Estimates, from a fitted model

compound | ML-estimated c lattice parameter [nm]
I4/mcm CeCo8CuGe4: 0.891
P-62m PrCdNi: 0.3502
cesium hexachloroniobate(V) (R-3): 1.343
P6/mmm ZrCd6Sn6: 0.815
P63/mmc Ag0.9Sn0.1: 0.4514
P63 Y3NiAlO7: 0.734
P63/mmc KVCl3: 0.677
P4/mbm BaCa2PtO5: 0.764